Estimates for ideal, clean interfaces

Calculations on trigonal Ta₂C (011̄1)/rock-salt TbAs (100) with ML-r2SCAN+rVV10 yield a work of separation (WoS) of 2.1 J m⁻². Calculations on P63/mmc Hf(0001) on Pm-3m CuAu3(100) with ML-r2SCAN+rVV10 yield a work of separation (WoS) of 4.4 J m⁻². Calculations on hexagonal CrSb (101̄0)/cubic ZnAl₂O₄ (110) with ML-r2SCAN+rVV10 (remark: this method failed a lab check: work of separation) yield a work of separation (WoS) of 1.2 J m⁻². With ML-r2SCAN+rVV10, we obtain for hexagonal Hf (0001)/cubic ZrRu (111) a work of separation (WoS) of 4.7 J m⁻². With ML-r2SCAN+rVV10, we obtain for orthorhombic CaZrO₃ (001)/tetragonal CdSnP₂ (110) a work of separation (WoS) of 1.3 J m⁻². With ML-r2SCAN+rVV10, we obtain for tetragonal SrNb₄O₆ (001)/hexagonal BeO (101̄0) (remark: this method failed a lab check: work of separation) a work of separation (WoS) of 2 J m⁻². With ML-r2SCAN+rVV10, we obtain for tetragonal Ni₃P (100)/orthorhombic FeAl₃Si₂ (001) a work of separation (WoS) of 3.9 J m⁻². Calculations on I4/mcm CuAl2(211) on Im-3m Li(100) with ML-r2SCAN+rVV10 yield a work of separation (WoS) of 1.8 J m⁻². Calculations on P6/mmm MgB2(0001) on Im-3m Fe(110) with ML-r2SCAN+rVV10 yield a work of separation (WoS) of 5.5 J m⁻². Calculations on orthorhombic Y₄C₅ (100)/Heusler Co₂FeSi (110) with ML-r2SCAN+rVV10 yield a work of separation (WoS) of 2 J m⁻². Calculations on tetragonal FePt (100)/perovskite Ti₃AlC (100) with ML-r2SCAN+rVV10 yield a work of separation (WoS) of 4.2 J m⁻². With ML-r2SCAN+rVV10, we obtain for orthorhombic TlAgTe (100)/rhombohedral MgTiO₃ (011̄2) a work of separation (WoS) of 0.5 J m⁻². Calculations on hexagonal Ti₂InN (0001)/cubic MgAg (111) with ML-r2SCAN+rVV10 yield a work of separation (WoS) of 3 J m⁻². Calculations on bcc Li (100)/rock-salt MgO (100) with ML-r2SCAN+rVV10 (remark: this method failed a lab check: work of separation) yield a work of separation (WoS) of 0.5 J m⁻². With ML-r2SCAN+rVV10, we obtain for Fm-3m Al(110) on Pnma GeSe(001) (remark: this method failed a lab check: work of separation) a work of separation (WoS) of 0.8 J m⁻². With ML-r2SCAN+rVV10, we obtain for monoclinic TaSb₂ (101̄)/hexagonal SrPd₅ (0001) a work of separation (WoS) of 2.7 J m⁻².